- Ag2CuTaS4 (P-42m), Mg on Cu's site, in the growth that favours it most: ML-r2SCAN+rVV10 with HSE06 band edges (remark: further charges may be stable) defect formation energy at the valence band maximum (q = 0) 2.44 eV
- BaY4Si5O17 (P21/m), substitutional Zr impurity at the Y site (Zr(Y)), in the growth regime where the defect forms most readily: ML-r2SCAN with HSE06 band edges (remark: further charges may be stable) defect formation energy at the valence band maximum (q = 0) 1.50 eV
- BaSiS3 (P21/c), substitutional N impurity at the S site (N(S)), in the growth regime where the defect forms most readily: ML-r2SCAN with HSE06 band edges (remark: further charges may be stable) defect formation energy at the valence band maximum (q = 0) 2.63 eV
- Ag2Ga2SeS3 (C2), substitutional Zn impurity at the Ga site (Zn(Ga)), in the growth regime where the defect forms most readily: ML-r2SCAN with HSE06 band edges (remark: further charges may be stable) defect formation energy at the valence band maximum (q = 0) 1.15 eV